| Crystal | Functional | Remark | εs |
|---|---|---|---|
| a-Hf0.89Lu0.06Sr0.05Ox | ML-r²SCAN | a learned potential made the glass | 18.4 |
| amorphous Sb62Ti32Zn6 oxide | ML-r²SCAN | a learned potential made the glass | 17.9 |
| amorphous silicon indium boron oxynitride (Si0.67In0.19B0.14O0.631N0.803) | ML-r²SCAN | a learned potential made the glass | 8.6 |
| amorphous Al66Co26Nb8 oxide | ML-r²SCAN | a learned potential made the glass | 11.0 |